ML-r2SCAN meta-GGA gives glassy BaO-doped HfO₂ (6 mol% BaO) (remark: a learned potential made the glass) a static dielectric constant of 18.4. ML-HSE06 hybrid DFT gives In on Sn's site in Ta2RuPtSn2 [I-42d] (remark: further charges may be stable) a transition level above valence band (0/-1) of 0.01 eV. ML-r2SCAN meta-GGA gives Sc2 Sn3 Zn3 [Pmmm, no. 47] an energy of formation of -0.33 eV per atom. ML-r2SCAN+rVV10 gives bilayer TcTe2 (remark: this method failed a lab check) a work of separation of 0.329 J/m².